formula, symmetry, theory, refractive index at long wavelengths
SnSi7N10, Pc, ML-r²SCAN shifted to the HSE06 gap, 2.1
AlMgO2F, P4mm, ML-r²SCAN shifted to the HSE06 gap with spin–orbit coupling, 1.58
MnLaKCl6, P312, ML-r²SCAN+U+rVV10 shifted to the HSE06 gap, 1.7
C3H7KN8O4, P21, ML-r²SCAN+rVV10 shifted to the HSE06 gap, 1.7
Rb7NaGa3Fe21O40, Pmm2, ML-r²SCAN shifted to the HSE06 gap, 1.9
ScSrLiF6, P312, ML-r²SCAN shifted to the HSE06 gap, 1.42
RbGeCl, P21/m, ML-r²SCAN+rVV10 shifted to the HSE06 gap, 2.5
Pb4Bi3Rb3CsBr21, C2/c, ML-r²SCAN+rVV10 shifted to the HSE06 gap, 2.1
Fr2SbCl5, P-31m, ML-r²SCAN shifted to the HSE06 gap with spin–orbit coupling, 1.9
CsAlS2O8, C2/m, ML-r²SCAN shifted to the HSE06 gap, 1.56
NbCs2SBr5, I4mm, ML-r²SCAN+rVV10 shifted to the HSE06 gap, 2.1
CsTeS3, P-1, ML-r²SCAN+rVV10 shifted to the HSE06 gap, 2.5
SrCaAg2P2, P-3m1, ML-r²SCAN shifted to the HSE06 gap, 3.3
Ti5Mn3O16, Cm, ML-r²SCAN+U shifted to the HSE06 gap, 2.4
TiZrS4, C2/m, ML-r²SCAN+rVV10 shifted to the HSE06 gap, 3.2
Ag4GeO4, P42/n, ML-r²SCAN shifted to the HSE06 gap, 2.3